Estimated by a model fitted to DFT

[ML-predicted r²SCAN+rVV10] cubic FeNi₃(110)/orthorhombic PdSe₂(001) (remark: this method failed a lab check: work of separation): work of separation = 1.86 J/m²
[ML-predicted r²SCAN+rVV10] cubic TbMg(100)/cubic Rh₂P(110): work of separation = 3.67 J/m²